Surrogate-model predictions

Fd-3m LaRh2(111) on P-3m1 BaMg2Sb2(0001) by surrogate r²SCAN+rVV10 (remark: this method failed a lab check: work of separation) => work of interfacial separation 1.98 J m⁻²
ZrSiSe(001) (P4/nmm) on Sb2Se3(101) (Pnma) by surrogate r²SCAN+rVV10 (remark: this method failed a lab check: work of separation) => work of interfacial separation 0.21 J m⁻²
interface between Hf(0001) and rock salt-type TiC(110) by surrogate r²SCAN+rVV10 (remark: this method has passed no lab check, and failed one on pairs that react) => work of separation (WoS) 4.94 J m⁻²
TbAs(100) (Fm-3m) on TiAl(101) (P4/mmm) by surrogate r²SCAN+rVV10 => work of interfacial separation 1.92 J m⁻²